| crystal | space group | case | functional | remark | result |
|---|---|---|---|---|---|
| LaGe3Sb3Se9S3 | R3c | - | ML-DFT-r2SCAN | - | isotropic average of the lattice thermal conductivity tensor at 300 K without isotopic disorder (phonon Boltzmann equation, r2SCAN meta-GGA) 0.48 W/(m·K) |
| amorphous Hf52La43Ta5 oxide | - | - | ML-r²SCAN+rVV10 | a learned potential made the glass | density ρ 7.90 g/cm3 |
| Au3Zr | P63/mmc | (0001) surface | ML-RPBE | - | E_ads of CO (RPBE) -0.74 eV |
| stack with a mixed oxide of actinium (50%) and tin (50%) between amorphous SiO2 and amorphous HfO2 | - | - | ML-DFT-r2SCAN | a learned potential made the glass; this method failed a lab check; the HfO2 is largely crystalline | ΔVt -0.401 V |